Approximate values from a learned model for known or invented materials.

## Ba5Sr10Al6Cu6Sb12 in Pbam
ML-r2SCAN+rVV10 results
E_form: -0.89 eV per atom

## CrTi3V8O28 in R-3, (10-14) surface
ML-r2SCAN results
ionization energy: 7.79 eV

## (100) Ca3InSb3 surface in Pnma, from the bulk band edges
ML-HSE06 results
ionization energy: 3.57 eV

## a-SiLaOxNy (Si:La = 84:16, O:N = 82:18)
ML-HSE06 results
remark: a learned potential made the glass
estimated bandgap with tail states: 4.73 eV

## Ti2CCl2/BiOBr monolayer contact
ML-r2SCAN+rVV10 with HSE06 band edges results
remark: this method failed a lab check
n-SBH: -0.09 eV

## AgAlTi2O6 in Pbam
ML-HSE06 results
electronic part of the relative permittivity (εel): 4.56

## diamond (110)/Ti2Ga interface
ML-r2SCAN with HSE06 band edges results
remark: this method failed a lab check
n-SBH: 4.29 eV

## RbH2VO4 in P21/m
ML-r2SCAN results
E_form: -1.96 eV per atom

## Zr0.55Ti0.23Y0.22 metallic glass
ML-r2SCAN results
remark: a learned potential made the glass; the modulus is about 15% above a fully relaxed glass's
Young's modulus: 56 GPa

## KNb0.75Sb0.25O3/SrSnO3 interface grown on LaAl0.5Ga0.5O3(001)
an ML model of a dielectric-dependent hybrid + SOC results
remark: this method failed a lab check
VBM of KNb0.75Sb0.25O3 relative to SrSnO3: 0.35 eV

## NiAl (110)/phosphorene monolayer contact
ML-r2SCAN+rVV10 with HSE06 band edges results
remark: this method failed a lab check
n-SBH: 0.46 eV

## (11-21) W3CuBe2Ge3 surface in P-62m
ML-r2SCAN results
γ_surf: 1.48 J m-2